Approximate values: calculated results with some random noise added.

We report the approximate r2SCAN+rVV10 with HSE06 band edges E_v(bottom layer) - E_v(top layer) for a platinum diselenide/molybdenum disulfide heterobilayer (remark: this method failed a lab check: barrier for holes) as about -0.18 eV.
System: B on Si's site next to P on Si's site in β-Si3N4 (P63/m); functional: approximate HSE06; metastable (-2/-3) CTL below the CBM: 0.3 eV.
What does approximate HSE06 give for the E_b (positive = bound) for Ca_Hf^-2 + N_O^-1 → (Ca_Hf-N_O)^-3 of hafnium-site calcium neighboring oxygen-site nitrogen in monoclinic HfO2? about -0.74 eV.
Property: E_v(first layer) - E_v(second layer); system: the interface of InGaP (68.75% In) with InGaAs (31.25% In), (001) orientation, at the in-plane lattice constant of GaAs; approximate HSE06 + spin-orbit coupling value: -0.61 eV.
